About these data: all values are estimated by a machine-learned model of the named method and are neither calculated nor measured. Some random noise has been added.

Within the ML-predicted HSE06 approximation, the E$_{bind}$ for neutral pair from neutral constituents (> 0 is attractive) for Sb on Si's site next to interstitial Pt in beta-Si3N4 (P63/m) takes the value 1.46 eV.
The binding energy of the complex (neutral pair from neutral constituents, energy cost of separating the pair) that ML-predicted HSE06 assigns to Br on N's site next to interstitial Hf in beta-Si3N4 (P63/m) is about -0.84 eV.
The binding energy (positive if they attract) (between neutral defects) obtained with ML-predicted HSE06 for a nearest-neighbor Hf_In–V_Ga pair in InGaZnO₄ (P2/m, compositionally ordered alloy) is 2.3 eV.
Note on the Si–Mg complex (Si_{As}–Mg_{In}) in CuAu-I ordered In₀.₅Ga₀.₅As (ordered alloy phase): association energy (neutral pair from neutral constituents, > 0 is attractive) with ML-predicted HSE06 is about 0.02 eV.
Turning to the Zr_Be-As_O complex in wurtzite BeO, the ML-predicted HSE06 binding energy (positive if they attract) (between neutral defects) amounts to 4.3 eV.
For a pair of adjacent defects in monolayer MoSe2 comprising a single Te atom replacing Se and P occupying one Se site, we find the ML-predicted HSE06 neutral-state binding energy to be about 0.7 eV.
For reference, the ML-predicted HSE06 binding energy E_b (neutral defects, energy cost of separating the pair) for Ni at an interstitial site neighboring Co at an interstitial site in zircon-type ZrSiO4 is 1.0 eV.
In this work, the association energy (neutral pair from neutral constituents, positive if bound) for substitutional Ca on the Si site neighboring a Pt interstitial defect in ZrSiO4 (I4_1/amd, tetragonal) at the ML-predicted HSE06 level is 6.97 eV.
This section concerns the C$_{P}$–Pt$_{i}$ pair in zincblende InP (F-43m, No. 216), whose complex binding energy (positive if bound) for neutral defects in ML-predicted HSE06 is 1.0 eV.
Q: What is the ML-predicted HSE06 E<sub>b</sub> (> 0 is attractive) for neutral pair from neutral constituents for Pt on Hf's site next to interstitial S in HfSiO4 (I41/amd)? A: 3.27 eV.
The ML-predicted HSE06 data give the binding energy Eb (isolated defects minus complex) for neutral pair from neutral constituents for H on S's site next to Te on S's site in 2H-MoS2 (P63/mmc) as 0.41 eV.
ML-predicted HSE06 binding energy (positive if they attract) (between neutral defects) for a C dopant on an O site neighboring a Ti interstitial in alpha-aluminium oxide (R-3c, No. 167): 7.41 eV.
